Machine-learning estimates, not calculations

Crystal, Space group, Case, Method, Remark, Result
wurtzite GaN, -, Fe_Ga-Ga_i complex, estimated HSE06, shallow levels aren't counted, ε(+2/0) above the valence band maximum 2.62 eV
zinc-blende ZnS, -, nearest-neighbour pair of the Zn_S substitutional defect and one C atom in place of a host S atom, estimated HSE06, shallow levels aren't counted, transition level above valence band (+3/+2) 0.07 eV
w-AlN, -, Fe on Al's site next to interstitial H, ML-HSE06, -, binding energy (positive if they attract) (between neutral defects) 2.35 eV
rutile GeO2, -, nearest-neighbor pair of a N_O substitution and Be in place of one Ge atom, ML-HSE06, -, binding energy of the neutral pair 1.23 eV
monoclinic ZrO2, P21/c, complex of S replacing an O atom and a C interstitial, ML-predicted HSE06, -, binding energy (positive if they attract) (Fermi level at the host's own trapped hole's level) -3.87 eV
2H-MoS2, P63/mmc, nearest-neighbor pair of interstitial Mn and a vacant Mo site, ML-HSE06, -, binding energy of the 0 complex 3.13 eV
hexagonal BN, -, P on N's site next to interstitial C, ML-estimated HSE06, shallow levels aren't counted, ε(+2/+1) referenced to the valence band edge 0.96 eV
4H-SiC, P63mc, F_C-Pt_Si complex, estimated HSE06, -, binding energy of the pair in charge state +1 3.03 eV
bixbyite In2O3, -, single B atom replacing In immediately neighbouring one Ca atom in place of a host In atom, surrogate HSE06, -, charge-conserving binding energy for B_In(+1) + Ca_In(-1) → B_In–Ca_In(0) 0.9 eV
monoclinic HfO2, -, Al on Hf's site next to interstitial Be, surrogate HSE06, shallow levels aren't counted, transition level for +2/+1 relative to the VBM 0.16 eV
Si, Fd-3m, "+1 state of interstitial Cr, diamond-cubic", surrogate r2SCAN, -, migration barrier 0.73 eV
HfZrO4, Pc, "substitutional Zr on the Hf site immediately neighbouring the Mn_i defect, an ordered alloy", surrogate HSE06, shallow levels aren't counted, transition level above valence band (-1/-2) 5.24 eV
alpha-quartz SiO2, P3221, Ge_Si substitution paired with interstitial Cu, estimated HSE06, -, stabilization energy of the pair in Ge_Si(0) + Cu_i(+1) → Ge_Si–Cu_i(+1) 0.1 eV
sinoite (Si2N2O), -, Si monovacancy paired with an interstitial N atom at nearest-neighbour distance, ML-predicted HSE06, -, charge-conserving binding energy for v_Si(-2) + N_i(-1) → v_Si–N_i(-3) 1.81 eV
"crystalline InGaZnO4, with Ga and Zn ordered in rows", -, As in place of one O atom paired with an O_i interstitial, ML-HSE06, -, pair binding energy at total charge +1 1.62 eV
MgO, Fm-3m, hafnium atom occupying a magnesium site paired with titanium substituting for magnesium, ML-HSE06, shallow levels aren't counted, 0/-1 ionization level above the VBM 6.5 eV